Neural-network predictions for possibly hypothetical materials:

ML-r2SCAN run on Ba₄YBi₂TaO₁₂ (P2/c) finished: effective mass of a hole (m*h) = 1.30 mₑ
ML-r2SCAN+rVV10 with HSE06 band edges run on K(110) on In2O3(01−12) (corundum structure) finished: Schottky barrier Φn = -0.62 eV
ML-r2SCAN+U run on NaCrAs₂O₇ (C2) finished: shear modulus = 51 GPa
ML-r2SCAN run on Tl in Ag at 850 K finished: free energy change per solute atom on segregation from the bulk to grain boundaries = -0.23 eV
ML-r2SCAN+rVV10 run on glassy Sb₆₀Sn₇Te₃₃ (remark: a learned potential made the glass) finished: ΔEf = 0.05 eV/atom
ML-r2SCAN run on CdSrPdO3 (R32) finished: static dielectric constant = 14.3
ML-r2SCAN+U run on Be₂ZnNi₃P₆O₂₁ (P2₁) finished: effective mass of a hole (m*h) = 16.5 mₑ
an ML model of a dielectric-dependent hybrid with spin–orbit coupling run on KNbO₃/BaZrO₃ on BaHf₀.₅Ge₀.₅O₃(001) (remark: this method failed a lab check) finished: electron barrier from KNbO₃ into BaZrO₃ = 2.00 eV
ML-r2SCAN run on SiO₂/HfO₂ (amorphous, oxide dipole layer with Y/U = 75/25) (remark: a learned potential made the glass; this method failed a lab check; the HfO2 is largely crystalline) finished: shift in threshold voltage = -0.282 V
ML-r2SCAN+rVV10 with HSE06 band edges run on face-centered cubic Ag(100)/cubic Sc₄C₃(110) interface (remark: this method failed a lab check) finished: Schottky barrier Φn = 0.96 eV
ML-r2SCAN+rVV10 run on glassy Al₀.₅₃Y₀.₂₂Si₀.₂₁B₀.₀₄OxNy (N/(N+O) = 0.15) (remark: a learned potential made the glass) finished: Young modulus = 126 GPa
ML-r2SCAN run on K2SbO3F (R-3) finished: estimated Eg = 3.46 eV
ML-r2SCAN+rVV10 run on La₂PdS₅ (I4/mmm), (001) surface finished: electron work function = 5.54 eV
ML-r2SCAN+rVV10 run on HgSiSb₂ (I4̄2d) finished: plasma frequency = 1.01 eV
ML-r2SCAN+rVV10 run on I41/a SrZnF4(101) on Fm-3m Rb2PbCl6(100) (remark: this method failed a lab check) finished: interface separation energy = 0.46 J m⁻²
ML-r2SCAN with HSE06 band edges run on Au₃In contact on Ge(110) (remark: this method failed a lab check) finished: Schottky barrier Φn = 0.70 eV
ML-r2SCAN run on Y₅Al₆ (Cmmm) finished: shear modulus = 45.5 GPa
ML-r2SCAN run on LaSi contact on InAs(001) finished: interface energy = -0.82 J m⁻²
ML-r2SCAN+rVV10 run on monolayer PdS₂ on a Ta₂Se electrode finished: unrelaxed work of adhesion = 0.33 J m⁻²
an ML model of a dielectric-dependent hybrid with spin–orbit coupling run on Ba₀.₅Pb₀.₅SnO₃/BaSnO₃ on BaTiO₃(001) (remark: this method failed a lab check) finished: electron barrier from Ba₀.₅Pb₀.₅SnO₃ into BaSnO₃ = -0.28 eV
ML-r2SCAN run on Ra₃SbN₃ (P6₃/m) finished: shear modulus = 15.9 GPa
an ML model of a dielectric-dependent hybrid with spin–orbit coupling run on KNbO₃/LaAlO₃ on LaAl₀.₇₅Sc₀.₂₅O₃(001) (remark: this method failed a lab check) finished: hole barrier from KNbO₃ into LaAlO₃ = 0.00 eV
ML-r2SCAN+rVV10 run on tetragonal La₂O₂Te(102)/rhombohedral AlF₃(112̄0) interface, lattice match 2 (remark: this method failed a lab check) finished: interface separation energy = 0.78 J m⁻²
ML-r2SCAN run on ordered VW₁.₅Mo₀.₅ (C2/m), (100) surface finished: electron work function = 4.41 eV